Calculated results with some random noise added

Formula; Symmetry; Case; Functional; Remark; Result
monoclinic HfO2; P2_1/c, No. 14; Ca_Hf-Ti_Hf; approximate HSE06 hybrid DFT; -; association energy (Ca_Hf^{-2} + Ti_Hf^{0} → (Ca_Hf-Ti_Hf)^{-2}, isolated defects minus complex) -0.03 eV
GaN; -; Be_Ga-Be_Ga; approximate HSE06 hybrid DFT; the host may rearrange around Be_Ga–Be_Ga(+1); association energy (Be_Ga^{0} + Be_Ga^{0} + h⁺ → (Be_Ga-Be_Ga)^{+1}, isolated defects minus complex) 1.07 eV